Estimates from a network trained on simulations for materials that may not exist (not simulated directly)

Crystal; Space group; Case; Method; Remark; Result
SnTlNaTe4(0 0 1) surface; P-1; -; ML-r2SCAN; -; IP 5.10 eV
Na6SiGeH15Rh4; C2/c; -; ML-r2SCAN; without LO-TO splitting; highest phonon wavenumber at q = 0 (without LO–TO splitting) 2156 cm-1
rhombohedral Bi3Se4(0001)/defect chalcopyrite ZnIn2Se4(100) interface; -; -; ML-r2SCAN+rVV10; this method failed a lab check; work of separation (WoS) 0.23 J/m²
KMgF3(110)/Ga(010) interface; -; -; ML-r2SCAN+rVV10 with HSE06 band edges; -; n-type barrier height 3.31 eV
Si0.625Ge0.25Sn0.125–MgS heterointerface, coherently strained to (001)-oriented MgS; -; -; ML-HSE06+SOC; this method failed a lab check; band offset CBM(MgS) − CBM(Si0.625Ge0.25Sn0.125) 0.64 eV
SrHfPO5; C2/c; -; ML-HSE06; -; high-frequency dielectric constant 3.26
cubic LuNiSb(110)/cubic PbTe(100) junction; -; -; ML-r2SCAN+rVV10 with HSE06 band edges; -; band offset VBM(LuNiSb) − VBM(PbTe) 0.78 eV
SnPdTe4; P2/m; -; ML-r2SCAN+rVV10; -; plasma energy 4.25 eV
olivine-type BeAl2O4(101)/cubic TaN(100) interface; -; -; ML-r2SCAN+rVV10; this method failed a lab check; work of separation (WoS) 1.94 J/m²
ordered K0.5Na0.5SnSb; P3m1; vanadium substituting for Sb; ML-r2SCAN+rVV10 with HSE06 band edges; further charges may be stable; (0/-1) thermodynamic transition level above the valence band edge 0.23 eV
Ti3Bi4O12; C2/m; -; ML-r2SCAN; -; estimated E_g 2.50 eV
VAl3O6; P2/c; -; ML-r2SCAN+U+rVV10; -; enthalpy of formation -3.18 eV atom⁻¹
amorphous Al2O3-B2O3-MgO-SiO2 (26.7 mol% Al2O3, 26 mol% B2O3 and 18.3 mol% SiO2, balance MgO); -; -; ML-r2SCAN+rVV10; a learned potential made the glass; E_form -2.91 eV atom⁻¹
Y2BaSi2O7F2; P-1; Rh substituting for Y (RhY); ML-HSE06; further charges may be stable; (0/-1) thermodynamic transition level above the valence band edge 2.98 eV
Re2Li2K2O9; Pbam; -; ML-r2SCAN; -; ε_s 6.01
ScAsO8Se2; P21/c; As self-interstitial (As_i), in the growth that favours it most; ML-r2SCAN with HSE06 band edges; further charges may be stable; midgap formation energy 3.97 eV